Surrogate-model predictions

Crystal & Space group & System & Method & Remark & Result \\
\hline
silicon & - & substitutional Mg next to substitutional S & surrogate HSE06 & shallow levels aren't counted & (+/0) CTL above the VBM 0.07 eV \\
β-gallium oxide & C2/m & substitutional Fe on the Ga site next to Cr in an interstitial position & ML-estimated HSE06 & shallow levels aren't counted & (2+/+) CTL above the VBM 2.41 eV \\
3C-silicon carbide & - & substitutional B on the Si site next to substitutional vanadium on the C site & surrogate HSE06 & - & complex binding energy (B_Si′ + vanadium_C• → (B_Si–vanadium_C)×, > 0 is attractive) 1.9 eV \\
monoclinic hafnium oxide & P2₁/c & substitutional Se on the O site next to F in an interstitial position & ML-estimated HSE06 & - & complex binding energy (Se_O•••• + Fᵢ′ → (Se_O–Fᵢ)•••, > 0 is attractive) 2.31 eV \\
alpha-Al2O3 & R-3c & La on Al's site next to Re on Al's site & ML-HSE06 & - & complex binding energy (La_Al× + Re_Al× → (La_Al–Re_Al)×, > 0 is attractive) 0.33 eV \\
HfZrO4 & Pc & Ca on Zr's site next to Cd on Zr's site, an ordered alloy & surrogate HSE06 & shallow levels aren't counted & (-/2-) CTL above the VBM 1.29 eV \\
zinc oxide & - & substitutional Al on the Zn site next to substitutional B on the Zn site & estimated HSE06 & - & complex binding energy (Al_Zn• + B_Zn• → (Al_Zn–B_Zn)••, > 0 is attractive) -0.49 eV \\
wurtzite AlN & P63mc & As on N's site next to P on N's site & surrogate HSE06 & - & complex binding energy (n-type limit, E_F = E_c, > 0 is attractive) 0 eV \\
alpha-quartz silica & P3₂21 & Cr in an interstitial position next to Cu in an interstitial position & ML-HSE06 & shallow levels aren't counted & (0/-) CTL below the CBM 1.68 eV \\
Si2N2O & Cmc21 & vacancy of Si next to interstitial Cl & surrogate HSE06 & shallow levels aren't counted & (2+/+) CTL below the CBM 6.57 eV \\
gallium nitride & - & substitutional Mn on the Ga site next to substitutional Zr on the Ga site & ML-HSE06 & - & complex binding energy (Mn_Ga× + Zr_Ga• → (Mn_Ga–Zr_Ga)•, > 0 is attractive) 0.22 eV \\
cubic yttrium oxide & Ia3̄ & substitutional F on the O site next to substitutional Ti on the Y site & ML-predicted HSE06 & - & complex binding energy (F_O• + Ti_Y× → (F_O–Ti_Y)•, > 0 is attractive) 0.31 eV \\